Estimated by a model fitted to DFT

| crystal | theory | remark | work of separation [J/m²] |
|---|---|---|---|
| cubic Ca₃BiN (100) on top of orthorhombic GeAsSe (001) | ML-estimated r2SCAN+rVV10 | - | 0.86 |
| cubic CuBr (110) on top of tetragonal ThOTe (001) | ML-estimated r2SCAN+rVV10 | - | 0.21 |
| P-3m1 ZrSe2(0001) on I-42m Cu2ZnGeSe4(101) | ML-estimated r2SCAN+rVV10 | - | 0.21 |
| tetragonal Zr₂Si (101) on top of orthorhombic ScGe (010) | ML-estimated r2SCAN+rVV10 | - | 2.19 |
| orthorhombic TaNi₃ (100) on top of cubic Pb (110) | ML-estimated r2SCAN+rVV10 | - | 2.28 |
| Pa-3 PdSb2(110) on P3m1 CuScS2(11-20) | ML-estimated r2SCAN+rVV10 | this method failed a lab check: work of separation | 0.99 |
| cubic LiTl (110) on top of trigonal Ti₆O (10-10) | ML-estimated r2SCAN+rVV10 | - | 2.27 |
| tetragonal ThOS (001) on top of orthorhombic Sr₂Nb₂O₇ (010) | ML-estimated r2SCAN+rVV10 | - | 0.7 |
| CoAl (110)/TaN-terminated TaN (10−11) (tungsten carbide type) interface | ML-estimated r2SCAN+rVV10 | this method has passed no lab check, and failed one on pairs that react | 3.42 |
| hexagonal WN (10-12) on top of tetragonal TiAlN₂ (001) [rock salt (100)] | ML-estimated r2SCAN+rVV10 | - | 4.35 |
| orthorhombic CaTi₂O₄ (021) on top of tetragonal IrO₂ (101) | ML-estimated r2SCAN+rVV10 | - | 4.48 |
| cubic NiSi₂ (110) on top of tetragonal MoSi₂ (001) | ML-estimated r2SCAN+rVV10 | - | 2.28 |
| Pnma TiB(210) on I4/mmm SrGa4(103) | ML-estimated r2SCAN+rVV10 | - | 2.38 |
| cubic Co₂FeAl (100) on top of cubic RbF (100) | ML-estimated r2SCAN+rVV10 | this method failed a lab check: work of separation | 0.36 |
| hexagonal Ti (0001) on top of orthorhombic MgB₄ (100) | ML-estimated r2SCAN+rVV10 | this method failed a lab check: work of separation | 3.52 |
| I-42d CuBS2(101) on Pbcn Rh2O3(001) | ML-estimated r2SCAN+rVV10 | - | 1.54 |
| rhombohedral Sb (0001) on top of rhombohedral LaAlO₃ (01-12) | ML-estimated r2SCAN+rVV10 | this method failed a lab check: work of separation | 0.65 |
| orthorhombic ScGe₂ (001) on top of hexagonal Ti₃Se₄ (10-10) | ML-estimated r2SCAN+rVV10 | - | 1.38 |
| hexagonal Tc (0001) on top of cubic FeNi₃ (111) | ML-estimated r2SCAN+rVV10 | - | 4.85 |
| Pnma SrSnO3(010) on F-43m AlP(100) | ML-estimated r2SCAN+rVV10 | - | 2.01 |
| tetragonal VNi₃ (001) on top of trigonal ThCu₂P₂ (0001) | ML-estimated r2SCAN+rVV10 | this method failed a lab check: work of separation | 2.91 |
| tetragonal OsAl₂ (001) on top of orthorhombic YScO₃ (110) | ML-estimated r2SCAN+rVV10 | - | 1.61 |
| Im-3m K(110) on Pna21 ZnGeN2(010) | ML-estimated r2SCAN+rVV10 | this method failed a lab check: work of separation | 0.96 |
| orthorhombic SrSn (010) on top of tetragonal ZrH₂ (101) | ML-estimated r2SCAN+rVV10 | - | 0.84 |